Formula & Method & Remark & Unrelaxed work of separation [J/m²] \\
\hline
CaBa on amorphous SiO2 & ML-r²SCAN & a learned potential made the glass & 3.15 \\
a-ZrO₂ with a NiSi₃ overlayer & ML-r²SCAN & a learned potential made the glass & 1.87 \\
a-Al₂O₃ with a WHf overlayer & ML-r²SCAN & a learned potential made the glass & 3.54 \\
a-HfO₂ with a Ti₃Mo overlayer & ML-r²SCAN & a learned potential made the glass & 3.81 \\
a-Al₂O₃ with a largely disordered Tc₃Zr overlayer & ML-r²SCAN & a learned potential made the glass & 3.34 \\
a-SiO₂ with a Tc₃Ti overlayer & ML-r²SCAN & a learned potential made the glass & 1.95 \\
a-SiO₂ with an Y₃Ga overlayer & ML-r²SCAN & a learned potential made the glass & 3.21 \\
a-HfSiO₄ with a Hf₃In overlayer, with 7 O/nm² at the interface & ML-r²SCAN & a learned potential made the glass & 2.12 \\